Q: What does ML-DFT (r2SCAN) give for marcasite sodium hyperoxide?
A: The predicted derivative of the smallest direct gap with respect to ln V is 0.40 eV.

Task: estimate the ML-r²SCAN+U result for Li2ZnGaF7 (Imma).
Answer: predicted derivative of the smallest direct gap with respect to ln V -1.64 eV

Q: What does ML-r²SCAN+U give for CuMgBe2AlO5 (R-3m)?
A: The predicted derivative of the smallest direct gap with respect to ln V is -4.21 eV.

Q: What does ML-DFT (r2SCAN) give for K$_{3}$MgCrAg$_{2}$F$_{11}$ (Immm, No. 71)?
A: The predicted derivative of the smallest direct gap with respect to ln V is 0.68 eV.

Task: estimate the ML-DFT (r2SCAN) result for MgZn3O4 (Amm2).
Answer: predicted derivative of the smallest direct gap with respect to ln V -2.12 eV

Task: estimate the ML-r²SCAN+U result for InAlV$_{2}$O$_{6}$ (C2, No. 5).
Answer: predicted derivative of the smallest direct gap with respect to ln V 0.74 eV

Task: estimate the ML-DFT (r2SCAN) result for P$_{2}$Ni$_{3}$Se$_{8}$ (Pbam, No. 55).
Answer: predicted derivative of the smallest direct gap with respect to ln V 1.82 eV

Task: estimate the ML-DFT (r2SCAN) result for SrZnZr2O6 (C2/c).
Answer: predicted derivative of the smallest direct gap with respect to ln V -1.03 eV

Task: estimate the ML-r²SCAN+U result for TiV$_{2}$O$_{6}$ (P2$_{1}$, No. 4).
Answer: predicted derivative of the smallest direct gap with respect to ln V 2.31 eV

Q: What does ML-r²SCAN+U give for LaMnSbO6 (P312)?
A: The predicted derivative of the smallest direct gap with respect to ln V is -4.39 eV.

Q: What does ML-DFT (r2SCAN) give for Mg4NiSe5 (P1)?
A: The predicted derivative of the smallest direct gap with respect to ln V is 0.80 eV.

Q: What does ML-DFT (r2SCAN) give for LiMgSb (F$\bar{4}$3m, No. 216)?
A: The predicted derivative of the smallest direct gap with respect to ln V is -0.70 eV.

Task: estimate the ML-r²SCAN+U result for perovskite sodium nickel trifluoride.
Answer: predicted derivative of the smallest direct gap with respect to ln V -0.93 eV

Q: What does ML-DFT (r2SCAN) give for Sr2LaBiI6 (P21/c)?
A: The predicted derivative of the smallest direct gap with respect to ln V is 0.86 eV.

Q: What does ML-DFT (r2SCAN) give for NaBeAs (P4/mmm, No. 123)?
A: The predicted derivative of the smallest direct gap with respect to ln V is -1.02 eV.

Q: What does ML-DFT (r2SCAN) give for Pr$_{2}$Sn$_{2}$O$_{3}$S$_{2}$ (P6$_{3}$/mmc, No. 194) (remark: 4f levels left out)?
A: The predicted derivative of the smallest direct gap with respect to ln V is 1.88 eV.

Task: estimate the ML-DFT (r2SCAN) result for HgNb$_{2}$O$_{6}$ (C2/m, No. 12).
Answer: predicted derivative of the smallest direct gap with respect to ln V 0.25 eV

Task: estimate the ML-DFT (r2SCAN) result for BaBe$_{4}$Co$_{2}$N$_{4}$ (P4/ncc, No. 130).
Answer: predicted derivative of the smallest direct gap with respect to ln V 0.27 eV

Q: What does ML-DFT (r2SCAN) give for KVO$_{3}$ (potassium vanadium trioxide) (P2$_{1}$/c, No. 14)?
A: The predicted derivative of the smallest direct gap with respect to ln V is -0.31 eV.

Q: What does ML-r²SCAN+rVV10 give for MgS$_{2}$O$_{6}$F$_{2}$ (magnesium fluorosulfate) (P$\bar{3}$, No. 147)?
A: The predicted derivative of the smallest direct gap with respect to ln V is -1.79 eV.

Task: estimate the ML-r²SCAN+rVV10 result for Ba$_{2}$GeSe$_{2}$S$_{2}$ (Ama2, No. 40).
Answer: predicted derivative of the smallest direct gap with respect to ln V 0.57 eV

Q: What does ML-r²SCAN+rVV10 give for BaCaMnO$_{3}$ (Cmcm, No. 63)?
A: The predicted derivative of the smallest direct gap with respect to ln V is 0.81 eV.

Task: estimate the ML-r²SCAN+rVV10 result for KTlCl$_{4}$ (Pnna, No. 52).
Answer: predicted derivative of the smallest direct gap with respect to ln V 0.82 eV

Q: What does ML-DFT (r2SCAN) give for RbNaSe$_{2}$O$_{7}$ (P$\bar{1}$, No. 2)?
A: The predicted derivative of the smallest direct gap with respect to ln V is -0.77 eV.